Estimates, from a fitted model

Table. ML-estimated band gap [eV].
NaInGe2Te6, 1.0
BaSbP2RuO8, 2.1
Rb2NaI6N, 1.6
KAuBr4O12, 2.8
BiCaO2F, 3.5
K2HfO3, 5.1
SnAg2HgS4, 1.4
Ni2PN3, 2.1
InKO2 (R-3m), 3.9
Zn3K2Ge2S8, 3.2
SnEuKS4, 1.5
LiIn3Rb2Se6, 2.4
TaAuO3, 2.3
Ba0.9Sr0.1BiVO5, 2.9
Al5Ta2Rb9Si3O23, 5.5
Al0.89In0.11N, 4.9